Estimates for ideal, clean interfaces

{"formula": "Pt(111) [Fm3̄m] with a Cr(100) [Im3̄m] overlayer", "xc": "estimated r2SCAN+rVV10", "work of separation W_sep [J m⁻²]": 5.07}